Formula, Space group, System, Theory, Remark, Result
KBi2, Fd-3m, (331) facet, ML-r²SCAN+rVV10, -, surface energy 0.38 J/m²
CoNiSi, Pmc21, -, ML-DFT-r2SCAN, -, shear modulus 91 GPa
interface between IrNi and a-HfSiO4, -, -, ML-DFT-r2SCAN, a learned potential made the glass, unrelaxed work of separation 1.06 J/m²
SrScSiBiO6, P21/c, -, ML-DD-r²SCANH with spin-orbit coupling, -, estimated band gap 5.44 eV
interface between BeMo and a-ZrO2, -, -, ML-DFT-r2SCAN, a learned potential made the glass; this method failed a lab check, effective work function 3.94 eV
TiZn2Al2, P4/mbm, -, ML-DFT-r2SCAN, -, plasma frequency 3.58 eV
ordered In0.5Al0.5Sb, I-42d, "neutral V_Sb, Sb-rich", ML-r²SCAN+rVV10, -, formation energy 3.25 eV
ZnBr2·2H2O, C2/m, -, ML-r²SCAN+rVV10, -, mean electron effective mass 0.35 electron masses
BaZrSb, P213, "neutral Sb vacancy, Sb-rich", ML-DFT-r2SCAN, -, formation energy 4.06 eV
Ca2FeSbO6, P21/c, -, ML-DFT-r2SCAN, -, static dielectric constant 19.6
Ba2Mg4Pd3S12, P21/m, (10-2) facet, ML-DFT-r2SCAN, -, ionization potential 4.76 eV
ZrTi9N9, P-1, (-121) facet, ML-RPBE, -, adsorption energy of H by RPBE -0.33 eV
TiRu in contact with α-Ga2O3(0001), -, -, ML-r²SCAN with HSE06 band edges, this method failed a lab check, electron barrier 0.24 eV
Pu2Ag4Sn2Te7, Amm2, -, ML-r²SCAN+rVV10, -, estimated band gap 0.00 eV
AcNbO4, C2/m, "(20-1) facet, from the bulk band edges", ML-DFT-r2SCAN, -, ionization potential 6.58 eV
LaCrTeO6, C2, -, ML-DFT-r2SCAN, -, hole mass 12.7 m_e
a-Sn24Si30Te13Se33 (at.%), -, -, ML-r²SCAN with HSE06's shift, a learned potential made the glass; this method failed a lab check, estimated Tauc gap 0.96 eV
Cd2InBi5, Cm, -, ML-r²SCAN+rVV10, -, plasma frequency 4.42 eV
a-Si0.86Mg0.14O1.62N0.16, -, -, an ML model of a learned potential, -, density 2.38 g/cm³
AmBO3, Pnma, -, "ML-HSE06, on the structure from r²SCAN", -, electronic permittivity 3.66
Na2TlAsS4, Pmn21, -, ML-HSE06 with spin-orbit coupling, -, estimated band gap 2.43 eV
TiTa2O7, Pnnm, -, ML-DFT-r2SCAN, -, mean electron effective mass 0.91 electron masses
Au(001) on molybdenum disilicide-type WSi2(101), -, -, ML-r²SCAN+rVV10, this method failed a lab check, work of separation 2.84 J/m²
InAlAs (In fraction 0.5625)/InGaAs (In fraction 0.25) on a (001) InP substrate, -, -, ML-HSE06 + spin-orbit coupling, this method failed a lab check, hole barrier from the first layer into the second -0.32 eV